Surrogate-model predictions

Mg (0001)/ReB₂ (112̄0) interface by ML-r2SCAN+rVV10 (remark: this method has passed no lab check, and failed one on pairs that react) -> ideal work of separation (W_sep) 2.97 J m-2
tetragonal Ti₅Te₄ (110) deposited on hexagonal SrAgP (101̄2) by ML-r2SCAN+rVV10 (remark: this method failed a lab check: work of separation) -> separation work 0.88 J m-2
antifluorite Rh₂P (111) deposited on tetragonal Zr₂Si (001) by ML-r2SCAN+rVV10 -> separation work 4.12 J m-2
cubic RuS₂ (100) deposited on tetragonal AgAlS₂ (101) by ML-r2SCAN+rVV10 -> separation work 0.67 J m-2
Fm-3m Ir(111) on Fm-3m Li3Sb(100) by ML-r2SCAN+rVV10 (remark: this method failed a lab check: work of separation) -> separation work 2.34 J m-2
rhombohedral YOF (0001) deposited on C-type Lu₂Si₂O₇ (110) by ML-r2SCAN+rVV10 -> separation work 1.22 J m-2
Fm-3m Pd(110) on Im-3m Mo(111) by ML-r2SCAN+rVV10 -> separation work 5.17 J m-2
I4/mmm Gd2BiO2(101) on P-3m1 HfTe2(0001) by ML-r2SCAN+rVV10 -> separation work 0.65 J m-2
orthorhombic LaRh (111) deposited on tetragonal GeO₂ (110) by ML-r2SCAN+rVV10 (remark: this method failed a lab check: work of separation) -> separation work 2.24 J m-2
hexagonal Ru₂B₃ (101̄0) deposited on tetragonal Mo₃B₂ (100) by ML-r2SCAN+rVV10 -> separation work 5.11 J m-2
tetragonal WSi₂ (101) deposited on face-centered cubic Au (100) by ML-r2SCAN+rVV10 -> separation work 2.85 J m-2
W(110) on MgCO3(10−14) (calcite structure) by ML-r2SCAN+rVV10 (remark: this method failed a lab check: a work of adhesion's change between two substrates) -> ideal work of separation (W_sep) 0.79 J m-2
hexagonal PtSb (101̄0) deposited on orthorhombic CrB (010) by ML-r2SCAN+rVV10 -> separation work 2.53 J m-2
Pm-3m LaZn(111) on Im-3m Mo(111) by ML-r2SCAN+rVV10 -> separation work 3.23 J m-2
monoclinic NbSb₂ (101̄) deposited on face-centered cubic Rh (100) by ML-r2SCAN+rVV10 -> separation work 2.99 J m-2
tetragonal Mo₂N (001) deposited on body-centered cubic Na (111) by ML-r2SCAN+rVV10 -> separation work 1.16 J m-2
hexagonal Nb₂GaC (0001) deposited on hexagonal Zr (0001) by ML-r2SCAN+rVV10 -> separation work 4.39 J m-2
La (111)/Nb-terminated NbB₂ (0001) interface by ML-r2SCAN+rVV10 (remark: this method has passed no lab check, and failed one on pairs that react) -> ideal work of separation (W_sep) 3.07 J m-2
A15 Nb₃Au (100) deposited on tetragonal TiH₂ (101) by ML-r2SCAN+rVV10 -> separation work 2.99 J m-2
hexagonal Hf (101̄0) deposited on D03 LaMg₃ (110) by ML-r2SCAN+rVV10 -> separation work 2.39 J m-2
tetragonal Nb₂₁S₈ (110) deposited on orthorhombic AuSn₄ (001) by ML-r2SCAN+rVV10 -> separation work 3.01 J m-2
tetragonal Ti₅Te₄ (100) deposited on cubic AcH₂ (110) by ML-r2SCAN+rVV10 -> separation work 0.73 J m-2
D03 LaMg₃ (110) deposited on body-centered cubic Li (100) by ML-r2SCAN+rVV10 -> separation work 1.17 J m-2
Pmmn CuTe(001) on P63/mmc Ti2GaN(0001) by ML-r2SCAN+rVV10 -> separation work 2.24 J m-2